Learned estimates of DFT results (not first-principles results).

[ML-r2SCAN+rVV10] cobalt (0001)/nickel germanide (011) (MnP type) interface: spacing = 1.82 Å